Estimates for ideal, clean interfaces

Crystal	Method	Remark	Work of separation W_sep [J m-2]
cubic ZrIr3(100)/cubic MgAu(111) interface	surrogate r2SCAN+rVV10	-	3.5
Li(110) on Ru-terminated RuSi(111)	surrogate r2SCAN+rVV10	this method has passed no lab check, and failed one on pairs that react	2.53